Compound & Symmetry & Functional & Predicted band gap [eV] \\
\hline
Ca3In2N4 & C2/c, no. 15 & ML-r2SCAN & 1.41 \\